junction between PbTiO3 and Sr0.5Pb0.5Sn0.5Ti0.5O3 on a (001) SrTiO3 substrate by an ML model of a dielectric-dependent hybrid + SOC (remark: this method failed a lab check) → valence band offset ΔEv (positive if lower in Sr0.5Pb0.5Sn0.5Ti0.5O3) 0.31 eV
junction between Ag0.5K0.5NbO3 and LaYO3 on a (001) SrTiO3 substrate by an ML model of a dielectric-dependent hybrid + SOC (remark: this method failed a lab check) → valence band offset ΔEv (positive if lower in LaYO3) 0.48 eV
junction between β-AlGa0.75In0.25O3 and β-In0.5Al1.5O3 on a (001) β-Al0.75Ga1.25O3 substrate by an ML model of a dielectric-dependent hybrid + SOC (remark: this method failed a lab check) → valence band offset ΔEv (positive if lower in β-Al1.5In0.5O3) 0.08 eV
SrGeO3/KTa0.5Nb0.5O3 on SrTiO3(001) by an ML model of a dielectric-dependent hybrid + SOC (remark: this method failed a lab check) → valence band offset ΔEv (positive if lower in KTa0.5Nb0.5O3) 0.32 eV
junction between Pb0.5Ca0.5TiO3 and BiYO3 on a (001) Sr0.5Ca0.5GeO3 substrate by an ML model of a dielectric-dependent hybrid + SOC (remark: this method failed a lab check) → valence band offset ΔEv (positive if lower in BiYO3) 0.12 eV
junction between β-Al1.5In0.25Ga0.25O3 and β-Ga1.25Al0.75O3 on a (−201) β-Al1.25Ga0.75O3 substrate by an ML model of a dielectric-dependent hybrid + SOC (remark: this method failed a lab check) → valence band offset ΔEv (positive if lower in β-Al0.75Ga1.25O3) 0.02 eV
junction between β-In0.25Al0.75GaO3 and β-Ga1.5Al0.5O3 on a (010) β-Al0.75Ga1.25O3 substrate by an ML model of a dielectric-dependent hybrid + SOC (remark: this method failed a lab check) → valence band offset ΔEv (positive if lower in β-Al0.5Ga1.5O3) -0.02 eV
β-Al0.25In0.25Ga1.5O3/β-Al0.75In0.5Ga0.75O3 on β-Al0.75In0.25GaO3(010) by an ML model of a dielectric-dependent hybrid + SOC (remark: this method failed a lab check) → valence band offset ΔEv (positive if lower in β-Al0.75In0.5Ga0.75O3) -0.03 eV
K0.5Ag0.5NbO3/Ca0.5Pb0.5Hf0.25Ge0.75O3 on Ca0.5Pb0.5SnO3(001) by an ML model of a dielectric-dependent hybrid + SOC (remark: this method failed a lab check) → valence band offset ΔEv (positive if lower in Ca0.5Pb0.5Hf0.25Ge0.75O3) -0.58 eV
junction between β-Al1.25In0.25Ga0.5O3 and β-In0.5Al1.5O3 on a (010) β-Ga2O3 substrate by an ML model of a dielectric-dependent hybrid + SOC (remark: this method failed a lab check) → valence band offset ΔEv (positive if lower in β-Al1.5In0.5O3) 0.09 eV
junction between β-Ga2O3 and β-Ga1.75Al0.25O3 on a (−201) β-AlIn0.25Ga0.75O3 substrate by an ML model of a dielectric-dependent hybrid + SOC (remark: this method failed a lab check) → valence band offset ΔEv (positive if lower in β-Al0.25Ga1.75O3) 0.01 eV
SrHf0.5Sn0.5O3/SrZrO3 on YScO3(001) by an ML model of a dielectric-dependent hybrid + SOC (remark: this method failed a lab check) → valence band offset ΔEv (positive if lower in SrZrO3) -0.19 eV
junction between BaTiO3 and Sr0.5Pb0.5Hf0.75Ti0.25O3 on a (001) LSAT substrate by an ML model of a dielectric-dependent hybrid + SOC (remark: this method failed a lab check) → valence band offset ΔEv (positive if lower in Sr0.5Pb0.5Hf0.75Ti0.25O3) -0.82 eV
junction between β-Al0.25In0.5Ga1.25O3 and β-Ga0.5Al1.5O3 on a (001) β-Al2O3 substrate by an ML model of a dielectric-dependent hybrid + SOC (remark: this method failed a lab check) → valence band offset ΔEv (positive if lower in β-Al1.5Ga0.5O3) 0.63 eV
junction between Ba0.5Sr0.5Ti0.5Ge0.5O3 and NaSbO3 on a (001) SrHf0.25Ti0.75O3 substrate by an ML model of a dielectric-dependent hybrid + SOC (remark: this method failed a lab check) → valence band offset ΔEv (positive if lower in NaSbO3) 0.82 eV
junction between β-Ga1.75In0.25O3 and β-Al1.25In0.25Ga0.5O3 on a (−201) β-Lu0.75In1.25O3 substrate by an ML model of a dielectric-dependent hybrid + SOC (remark: this method failed a lab check) → valence band offset ΔEv (positive if lower in β-Al1.25In0.25Ga0.5O3) 0.24 eV